Values estimated by a neural network for real and hypothetical materials (not first-principles results)

ML-r²SCAN+rVV10 with HSE06 band edges predicts that the cubic LaPd3(100)/wolframite-type InNbO4(010) contact (remark: this method failed a lab check) has a barrier height ΦBn of 1.1 eV.
ML-r²SCAN+rVV10 with HSE06 band edges predicts that the face-centered cubic Pt(110)/hexagonal CaAgP(10-10) contact (remark: this method failed a lab check) has a barrier height ΦBn of 0.1 eV.
ML-r²SCAN+rVV10 with HSE06 band edges gives the B1 HoS(100)/cubic ZnS(110) contact (remark: this method failed a lab check; 4f levels left out) a barrier height ΦBn of 0.9 eV.
ML-r²SCAN+rVV10 with HSE06 band edges gives the B1 NdS(100)/trigonal BaMg2Sb2(0001) contact (remark: this method failed a lab check; 4f levels left out) a barrier height ΦBn of 0.1 eV.